These calculated values have been blurred a little, so none is exact

approximate HSE06 run on wurtzite GaN, F on N's site next to F on N's site finished: complex binding energy with E_F at mid-gap = -0.63 eV